Estimated by a model fitted to DFT

Within ML-predicted r2SCAN+rVV10, I4/mcm Zr2Ni(211) on R-3m KNdTe2(10-14) (remark: this method failed a lab check: work of separation) is found to have a work per unit area to separate the interface into two free surfaces of 1.4 J m-2.
Within ML-predicted r2SCAN+rVV10, Cmcm ZrSi₂ (021)/Pm-3m TmAu (100) is found to have a work per unit area to separate the interface into two free surfaces of 3 J m-2.
Ta (110) deposited on Li₂O (110) was studied in ML-predicted r2SCAN+rVV10 (remark: this method failed a lab check: a work of adhesion's change between two substrates), where its reversible work per unit area to separate the interface into two free surfaces equals 2.1 J m-2.
Within ML-predicted r2SCAN+rVV10, P6₃/mmc Zn (0001)/P-31m CdAs₂O₆ (10-11) (remark: this method failed a lab check: work of separation) is found to have a work per unit area to separate the interface into two free surfaces of 1 J m-2.
Pnma TiSi (110)/Fm-3m K₂S (110) was studied in ML-predicted r2SCAN+rVV10 (remark: this method failed a lab check: work of separation), where its work per unit area to separate the interface into two free surfaces equals 1.2 J m-2.
Within ML-predicted r2SCAN+rVV10, Cmcm SnSe (111)/Pnnm InS (010) is found to have a work per unit area to separate the interface into two free surfaces of 1 J m-2.
P6₃/mmc Ta₂AlC (0001)/P2₁/m Bi₂In₄S₉ (001) was studied in ML-predicted r2SCAN+rVV10 (remark: this method failed a lab check: work of separation), where its work per unit area to separate the interface into two free surfaces equals 3.1 J m-2.
Within ML-predicted r2SCAN+rVV10, C2/m CuAl(001) on Fm-3m Rh(100) is found to have a work per unit area to separate the interface into two free surfaces of 4.7 J m-2.
Fm-3m ThGe (100)/Pm-3m Ti₃InN (111) was studied in ML-predicted r2SCAN+rVV10, where its work per unit area to separate the interface into two free surfaces equals 2.5 J m-2.
I4/mmm Pt₂Si (112)/C2/c BiVO₄ (110) was studied in ML-predicted r2SCAN+rVV10 (remark: this method failed a lab check: work of separation), where its work per unit area to separate the interface into two free surfaces equals 0.9 J m-2.
Pm-3m Ni₃Si (111)/Fm-3m Pt (111) was studied in ML-predicted r2SCAN+rVV10, where its work per unit area to separate the interface into two free surfaces equals 4.2 J m-2.
Pm-3m Na₃OCl (100)/Pnma ThS₂ (100) was studied in ML-predicted r2SCAN+rVV10, where its work per unit area to separate the interface into two free surfaces equals 0.6 J m-2.
Within ML-predicted r2SCAN+rVV10, P4₂/mnm V₈N (110)/Fm-3m Cu (111) is found to have a work per unit area to separate the interface into two free surfaces of 3.5 J m-2.
Within ML-predicted r2SCAN+rVV10, Pm-3m NiAl(110) on Fd-3m ZnGa2O4(100) (remark: this method failed a lab check: work of separation) is found to have a work per unit area to separate the interface into two free surfaces of 1.8 J m-2.
Within ML-predicted r2SCAN+rVV10, Pnma CaSnO₃ (001)/P4mm PbTiO₃ (100) is found to have a work per unit area to separate the interface into two free surfaces of 1.9 J m-2.
Within ML-predicted r2SCAN+rVV10, Os(0001) on WO2(100) (tugarinovite structure) (remark: this method has passed no lab check, and failed one on pairs that react) is found to have a reversible work per unit area to separate the interface into two free surfaces of 2.3 J m-2.
Within ML-predicted r2SCAN+rVV10, Pmc2₁ ScAlN₂ (010) [wurtzite (10-10)]/R-3m CdCl₂ (0001) is found to have a work per unit area to separate the interface into two free surfaces of 0.6 J m-2.
C2/m Pt3Si(10-1) on Pm-3m Sc3InN(110) was studied in ML-predicted r2SCAN+rVV10, where its work per unit area to separate the interface into two free surfaces equals 4 J m-2.
F-43m ZnS (110)/Pna2₁ MgSiN₂ (010) was studied in ML-predicted r2SCAN+rVV10, where its work per unit area to separate the interface into two free surfaces equals 1 J m-2.
Within ML-predicted r2SCAN+rVV10, Fm-3m NbN(100) on I4/mmm Cs2HgO2(110) (remark: this method failed a lab check: work of separation) is found to have a work per unit area to separate the interface into two free surfaces of 1.2 J m-2.
P6₃/mmc Cd (0001)/P6₃/mmc Ti (10-11) was studied in ML-predicted r2SCAN+rVV10, where its work per unit area to separate the interface into two free surfaces equals 2.7 J m-2.
Within ML-predicted r2SCAN+rVV10, Fm-3m Co₂MnGe (100)/Fm-3m DyH₂ (110) is found to have a work per unit area to separate the interface into two free surfaces of 2.7 J m-2.
I4/mmm Pt₂Si (100)/Fm-3m Cu (100) was studied in ML-predicted r2SCAN+rVV10, where its work per unit area to separate the interface into two free surfaces equals 3.1 J m-2.
P6/mmm MgB₂ (0001)/P6₃/mcm Hf₅Al₃N (0001) was studied in ML-predicted r2SCAN+rVV10, where its work per unit area to separate the interface into two free surfaces equals 5.8 J m-2.